Estimates, from a fitted model

# ML-estimated energy of formation [eV per atom]; ML-estimated atomic volume [Å³]
Am4Cr3H9O15: -2.24 9.59
UO2(NO3)2: -1.21 14.64
Rb2US4: -1.57 30.0
Cs2AgPuPt6: -0.45 21.4
Pu5Pd3: -0.57 23.5
Sr2TlPaO6: -2.93 15.22
Zr0.874Th0.046S: -1.77 18.92
Th3Si3MoPd5: -0.87 18.60
Th2MnGa10: -0.40 18.87
Na12Np2Ge3O17: -2.29 13.53
ThTiO4 [I41/amd]: -3.72 13.73
ThIr2Pb: -0.63 20.3
PaGa6Mo10Pt5: -0.38 15.86
Eu2PoCl8: -1.88 27.6
ThH2Se2O5: -1.68 14.47
Th4Mo: -0.07 28.9